Q: What does ML-r2SCAN give for Y<sub>8</sub>Hf<sub>7</sub>TiCu<sub>32</sub> (No. 216)?
A: The D(E<sub>F</sub>) with spin-orbit interaction is 0.627 per eV per atom.

Task: estimate the ML-r2SCAN result for PrIrO<sub>3</sub> (No. 62).
Answer: mean atomic volume 12.4 A^3/atom

Task: estimate the ML-r²SCAN+rVV10 result for Ba2GaAlSe5 (P-1).
Answer: energy separation ΔE to the next valence band 0.019 eV

Task: estimate the ML-r2SCAN result for ZnCd<sub>2</sub>C<sub>3</sub>N<sub>6</sub> (No. 166).
Answer: phonon contribution to the Helmholtz free energy (T = 200 K) 85.8 meV atom⁻¹

Task: estimate the ML-r²SCAN+U shifted to the HSE06 gap result for Li<sub>2</sub>SrUF<sub>8</sub> (No. 82).
Answer: index of refraction at 589 nm 1.52

Q: What does ML-r2SCAN give for SnCo<sub>4</sub>Ca<sub>8</sub> (No. 139)?
A: The reflectance (λ = 550 nm) is 49.3 %.

Task: estimate the ML-r²SCAN with spin–orbit coupling result for Cs<sub>2</sub>RbZr<sub>2</sub>IrBr<sub>3</sub>Cl<sub>7</sub> (No. 2).
Answer: spin splitting Δ<sub>CB</sub> 0.0 meV

Q: What does ML-r²SCAN+rVV10 give for BaAu<sub>2</sub>BiSb (No. 11)?
A: The dip position in the reflection spectrum is 625 nm.

Q: What does ML-r2SCAN give for Ti3Nb (I4/mmm)?
A: The ρ<sub>0λ</sub> along the best axis is 8.3 ×10⁻¹⁶ Ω m².

Q: What does ML-r2SCAN give for MnNiPtCu (No. 119)?
A: The bare conduction-electron plasma energy E<sub>p</sub> is 4.19 eV.

Q: What does ML-r2SCAN give for K<sub>3</sub>Na<sub>3</sub>Gd<sub>3</sub>Sc<sub>3</sub>Te<sub>4</sub>S<sub>8</sub> (No. 11)?
A: The mean LO phonon frequency ω<sub>LO</sub> is 29.7 meV.

Q: What does ML-r2SCAN give for NAuRu<sub>2</sub>O<sub>6</sub> (No. 63)?
A: The energy change from FM to the most stable non-FM ordering is -31 meV per magnetic atom.